Estimated by a model fitted to DFT

| crystal | symmetry | case | functional | migration barrier [eV] |
|---|---|---|---|---|
| 3C-CSi | - | migration of the hafnium interstitial, net charge 0 | ML-predicted DFT (r2SCAN) | 1.74 |
| Y2O3 | Ia-3 | Ni migration by the interstitial mechanism, bixbyite, charge +1 | ML-estimated hybrid DFT (HSE06) | 0.95 |
| rutile O2Ti | - | v_O-mediated Te_O diffusion, doubly positive | ML-estimated DFT (r2SCAN) | 2.17 |
| zinc-blende GaP | - | migration of the vanadium interstitial, triply positive | ML-predicted hybrid DFT (HSE06) | 1.53 |
| diamond-cubic Si | - | migration of the tungsten interstitial, singly positive | ML-predicted DFT (r2SCAN) | 2.06 |
| TiN | Fm-3m | F migration by the vacancy mechanism, rock-salt, on Ti's site, paired with a vacancy of Ti | ML-predicted DFT (r2SCAN) | 3.51 |
| AlN | P63mc | B migration by the interstitial mechanism, wurtzite, charge +1 | surrogate hybrid DFT (HSE06) | 1.34 |
| YOF | R-3m | Zr migration by the interstitial mechanism, rhombohedral, charge +4 | ML-predicted hybrid DFT (HSE06) | 2.41 |
| cuprite Cu2O | - | migration of the gold interstitial, singly positive | ML-estimated DFT (r2SCAN) | 0.38 |
| rhombohedral AlLaO3 | - | migration of the chromium interstitial, triply positive | ML-hybrid DFT (HSE06) | 2.08 |
| bcc Mo | - | v_Mo-mediated Nb_Mo diffusion | ML-predicted DFT (r2SCAN) | 1.51 |
| zinc-blende AsGa | - | migration of the carbon interstitial, doubly positive | estimated DFT (r2SCAN) | 0.97 |